Estimates from a network trained on simulations (not calculations).

1. amorphous Ti91Zn9 oxide: ML-r2SCAN with HSE06's shift (remark: a learned potential made the glass; this method failed a lab check) predicted Tauc gap 4.00 eV
2. amorphous Ge-P-O-N (cation ratio Ge:P = 66:34, N/(N+O) = 0.38): ML-r2SCAN with HSE06's shift (remark: a learned potential made the glass; this method failed a lab check) predicted Tauc gap 4.04 eV